Surrogate-model predictions

| formula | symmetry | system | method | migration barrier [eV] |
|---|---|---|---|---|
| CoSi2 | Fm-3m | Sn migration by the vacancy mechanism, fluorite-type, on Si's site, paired with a vacancy of Si | ML-predicted r²SCAN | 2.12 |
| wurtzite BeO | P63mc, #186 | migration of the C interstitial, q=+2 | ML-predicted r²SCAN | 1.84 |
| wurtzite GaN | P63mc, #186 | migration of the Zr interstitial, q=+2 | ML-r²SCAN | 1.8 |
| bixbyite O3Y2 | Ia-3, #206 | migration of the S interstitial, q=+2 | ML-predicted r²SCAN | 1.58 |
| ordered ferroelectric Hf0.5Zr0.5O2 | Pc, #7 | migration of the Cu interstitial, q=+2 | estimated HSE | 1.72 |
| 3C-CSi | F-43m, #216 | Sr–vacancy pair moving on the C sublattice, q=0 | surrogate r²SCAN | 5.17 |
| zircon-type HfO4Si | I41/amd, #141 | migration of the P interstitial, q=+1 | ML-predicted r²SCAN | 0.95 |
| rocksalt MgO | Fm-3m, #225 | migration of the Pt interstitial, q=0 | estimated HSE | 0.87 |
| diamond-cubic C | Fd-3m, #227 | Co–vacancy pair moving on the C sublattice, q=0 | ML-predicted HSE | 7.17 |
| Ge | Fd-3m | Lu migration by the vacancy mechanism, diamond-cubic, on Ge's site, paired with a vacancy of Ge, charge 0 | ML-estimated HSE | 2.1 |
| zincblende AlAs | F-43m, #216 | migration of the Si interstitial, q=+1 | surrogate r²SCAN | 1.12 |
| wurtzite AlN | P63mc, #186 | Hf–vacancy pair moving on the Al sublattice, q=-2 | surrogate r²SCAN | 2.74 |
| orthorhombic N2OSi2 | Cmc21, #36 | migration of the Zr interstitial, q=+4 | surrogate r²SCAN | 1.49 |
| fcc Pt | Fm-3m, #225 | Cd–vacancy pair moving on the Pt sublattice | ML-predicted r²SCAN | 1.54 |
| garnet Al5O12Y3 | Ia-3d, #230 | Te–vacancy pair moving on the O sublattice, q=0 | ML-r²SCAN | 3.81 |
| rutile O2Ti | P42/mnm, #136 | migration of the F interstitial, q=-1 | surrogate r²SCAN | 0.71 |
| cuprite Cu2O | Pn-3m, #224 | migration of the Cd interstitial, q=+2 | ML-estimated HSE | 0.43 |
| WSe2 | P63/mmc | Ge migration by the interstitial mechanism, bulk 2H, charge +2 | estimated HSE | 1.38 |